Estimates for ideal, clean interfaces

crystal  functional  remark  result
Li(110) on WSi2(001) (molybdenum disilicide structure)  ML-estimated r²SCAN+rVV10  this method has passed no lab check, and failed one on pairs that react  work of interfacial separation per unit area 2.39 J/m²
cubic La(100)/ScGe(111) junction  ML-estimated r²SCAN+rVV10  -  interface separation energy 1.78 J/m²
Fm-3m SrCl2(111) on F-43m GaSb(111)A  ML-estimated r²SCAN+rVV10  -  interface separation energy 0.23 J/m²
Sr2TiO4(110)/SrMoO4(101) junction  ML-estimated r²SCAN+rVV10  -  interface separation energy 1.06 J/m²
Zr2InN(0001)/BiOBr(001) junction  ML-estimated r²SCAN+rVV10  this method failed a lab check: work of separation  interface separation energy 1.12 J/m²
Ra(110)/CdTe(110) junction  ML-estimated r²SCAN+rVV10  this method failed a lab check: work of separation  interface separation energy 1.06 J/m²
Pnma GaO2H(100) on F-43m BP(100)  ML-estimated r²SCAN+rVV10  -  interface separation energy 1.54 J/m²
AuSn4(001)/CdGeAs2(101) junction  ML-estimated r²SCAN+rVV10  this method failed a lab check: work of separation  interface separation energy 0.66 J/m²
Hf2S(0001)/Cu2CdGeTe4(001) junction  ML-estimated r²SCAN+rVV10  this method failed a lab check: work of separation  interface separation energy 2.65 J/m²
P-62m Pt2Ge(10-10) on I41/a SrAu2O4(112)  ML-estimated r²SCAN+rVV10  this method failed a lab check: work of separation  interface separation energy 2.61 J/m²
YRh2(100)/LiPb(10-11) junction  ML-estimated r²SCAN+rVV10  -  interface separation energy 2.17 J/m²
RhSi(100)/trigonal SiO2(01-11) junction  ML-estimated r²SCAN+rVV10  this method failed a lab check: work of separation  interface separation energy 1.57 J/m²
Po(100)/Th2N2Te(103) junction  ML-estimated r²SCAN+rVV10  this method failed a lab check: work of separation  interface separation energy 0.59 J/m²
HfSi2(001)/CuTe(001) junction  ML-estimated r²SCAN+rVV10  -  interface separation energy 0.57 J/m²
AuZn(111)/CeO2(111) junction  ML-estimated r²SCAN+rVV10  this method failed a lab check: work of separation  interface separation energy 1.42 J/m²
PtTe2(0001)/MgBr2(0001) junction  ML-estimated r²SCAN+rVV10  this method failed a lab check: work of separation  interface separation energy 0.2 J/m²